Surrogate-model predictions

Calculations on an I4/mcm Ta2Si (112)/Fm-3m La (100) stack with ML-r²SCAN+rVV10 yield a work per unit area to separate the interface into two free surfaces of 2.88 J m⁻².

With ML-r²SCAN+rVV10, we obtain for an Ag (001) coating on NaTaO3 (001) (remark: this method failed a lab check: a work of adhesion's change between two substrates) a reversible work per unit area to separate the interface into two free surfaces of 0.65 J m⁻².

Calculations on a Fm-3m HfB12 (100)/P4/mmm K2PdCl4 (001) stack with ML-r²SCAN+rVV10 (remark: this method failed a lab check: work of separation) yield a work per unit area to separate the interface into two free surfaces of 0.26 J m⁻².

With ML-r²SCAN+rVV10, we obtain for a Fddd TiGe2 (010)/Cmcm Zr3AlN (001) stack a work per unit area to separate the interface into two free surfaces of 2.59 J m⁻².

Calculations on a Pm-3m BaZrO3 (100)/Ia-3 AgSbF6 (100) stack with ML-r²SCAN+rVV10 yield a work per unit area to separate the interface into two free surfaces of 1.1 J m⁻².

Calculations on a Fd-3m YPt2 (111)/Fm-3m HfB12 (111) stack with ML-r²SCAN+rVV10 yield a work per unit area to separate the interface into two free surfaces of 4.79 J m⁻².

With ML-r²SCAN+rVV10, we obtain for a Pnma ZrPtGe (100)/R-3m MoB2 (10-14) stack a work per unit area to separate the interface into two free surfaces of 3.41 J m⁻².

With ML-r²SCAN+rVV10, we obtain for an I4/mmm La2BiO2 (101)/P-421m BaSe3 (100) stack (remark: this method failed a lab check: work of separation) a work per unit area to separate the interface into two free surfaces of 2.05 J m⁻².